Surrogate-model predictions for possibly hypothetical materials:

[ML-r²SCAN with HSE06 band edges] TiB on Si(111) (remark: this method failed a lab check): electron barrier = 0.39 eV
[ML-r²SCAN with HSE06 band edges] ScNi2Ga in contact with c-BN(110) (remark: this method failed a lab check): electron barrier = 2.75 eV
[ML-r²SCAN with HSE06 band edges] VZn3 in contact with Si(111), with Al segregated at the interface (remark: this method failed a lab check): electron barrier = 0.56 eV
[ML-r²SCAN with HSE06 band edges] NiP3 in contact with GaP(110) (remark: this method failed a lab check): electron barrier = 1.15 eV
[ML-r²SCAN with HSE06 band edges] YPb2 in contact with GaN(0001) (remark: this method failed a lab check): electron barrier = 1.00 eV
[ML-r²SCAN with HSE06 band edges] TiIr on InP(001) (remark: this method failed a lab check): electron barrier = 0.26 eV
[ML-r²SCAN with HSE06 band edges] Rh2P in contact with InGaAs2(110) (remark: this method failed a lab check): electron barrier = -0.08 eV
[ML-r²SCAN with HSE06 band edges] YPd3 on InAlAs2(001) (remark: this method failed a lab check): electron barrier = 0.51 eV
[ML-r²SCAN with HSE06 band edges] BaGe in contact with AlGaN2(000-1) (remark: this method failed a lab check): electron barrier = 2.55 eV
[ML-r²SCAN with HSE06 band edges] TaC in contact with BP(001) (remark: this method failed a lab check): electron barrier = 1.02 eV
[ML-r²SCAN with HSE06 band edges] ScNiSi in contact with GaN(10-10) (remark: this method failed a lab check): electron barrier = 1.01 eV
[ML-r²SCAN with HSE06 band edges] LaH2 on 6H-SiC(000-1) (remark: this method failed a lab check): electron barrier = 1.94 eV